Estimates, from a fitted model

For each compound: ML-estimated melting temperature T_m [kelvin]; ML-estimated average volume per atom [Å³ per atom]; ML-estimated incompressibility [gigapascals]
VBr$_{3}$O: 390 27 10.9
K2SnF6: 980 15.2 26.3
sodium orthothiosilicate (Na$_{4}$SiS$_{4}$): 1100 22 28.6
CsP$_{2}$: 950 34 13.8
PGe3: 870 21 53
Co$_{4}$O$_{3}$ [I4$_{1}$/amd, no. 141]: 1600 10.2 174
Cl$_{6}$S: 230 27 7.7
LaClO3: 970 15.9 55
tellurium dichloride (TeCl$_{2}$): 480 30 14.9
Li$_{3}$Al: 670 17.6 23.8
Na2ZnSnS4: 1100 24 30.1
P2Te7: 590 32 22.1
Eu$_{2}$Ho$_{4}$Sn$_{4}$O$_{17}$: 2100 12.9 171
GdSeF [P4/nmm, no. 129]: 1800 18.7 95
NdTlO3: 1800 14.6 141
ZrPt$_{2}$ [I4/mmm, no. 139]: 2300 17.0 196
Cs$_{6}$K$_{3}$LaFe$_{4}$F$_{24}$: 970 18.3 31.7
Li3WN3: 1200 11.5 63
La$_{7}$Pt$_{3}$: 1300 30 47.2
TlSn$_{3}$I$_{13}$: 460 44 9.7
Hf5Sn4: 2100 22 118
Sb4Se2S: 840 27 40.7
Sr2FeSbSe5: 1200 27 40.7
Zn$_{3}$Ga$_{2}$Br$_{12}$: 550 31 13.7